Estimates, from a fitted model

# ML-estimated band gap [electron-volts]; ML-estimated static dielectric constant; ML-estimated bulk modulus K [GPa]; ML-estimated heat conductivity [W/(m K)]
RbLa2Ag3Te5 = 1.4 14.7 32 0.56
In₂CuS₀.₈₇₅O₂.₆₂₅ = 1.7 16.1 110 3.0
NaGaSn₂S₆ = 2.6 10.2 28 1.3
TlCd3As2Cl3 = 1.9 14.7 33 0.8
KDyS₂O₈ = 7.4 7.9 48 2.2
Na₀.₈Li₀.₂H₃Se₂O₆ = 4.9 7.0 26 1.1
lithium trititanate = 3.6 24.1 120 3.6
Zn₀.₀₄Mg₀.₉₆SiAs₂ = 1.9 10.8 67 10
Ba₂SbPSe₅ = 1.7 16.2 29 0.57
TaSbPdS₅ = 1.0 32.8 34 2.7
Al₁.₉Bi₀.₁O₃ = 6.1 14.3 200 10
Sr₁₀Ge₁₆(B₂O₁₇)₃ = 5.3 9.4 100 2.0
LiNb₃In₄O₁₂ = 3.0 26.3 150 2.2
Rb₀.₀₅Tl₁.₉₅O₃ = 2.3 18.5 140 2.8
LiBi₃PbS₆ = 0.79 134 44 0.68
SrPr₀.₉Sm₀.₁CuS₃ = 2.3 14.1 59 1.2
CoVO₄ = 1.6 9.9 90 5.8
Sc0.97Al0.03NbO4 = 4.8 23.6 190 3.5
LiBiSe2 (Fm-3m) = 0.23 94 42 0.8
Sr₂In₀.₇Sc₀.₃SbO₅ (P2₁, No. 4) = 3.5 15.5 80 1.2
K₂Zn₃Sn₀.₉₇Ge₀.₀₃P₄ = 1.3 13.5 43 2.3
rubidium tribromide = 2.4 6.3 8 0.45
Zn0.68Hg0.32Te = 1.1 12.6 47 1.4
Ca2InSbO6 = 4.0 15.0 160 3.8
Zn₀.₀₄Mn₀.₉₆Ga₂Se₄ = 2.5 9.9 44 2.7
Y₀.₈₈Dy₀.₁₂VO₄ = 3.7 10.7 130 8
Ca₂CoO₂Cl₂ (I4/mmm, No. 139) = 3.2 10.6 62 3.3
SrBiCl0.4I0.6O2 = 3.2 13.5 42 1.1
Co0.97Fe0.03MgO2 = 3.2 12.1 160 7.7
Na₂In₂GeS₀.₁Se₅.₉ = 2.5 9.3 22 0.9
SmSc(SbS₄)₂ = 1.6 21.7 45 1.2
Sr₂LiNi₃O₆ = 1.3 12.7 100 3.0